ML estimates for possibly hypothetical materials (not first-principles results).

[ML-r²SCAN] intermetallic MgAg₈Al₂ (C2/m, no. 12): interband ε2 (0.5 eV) = 86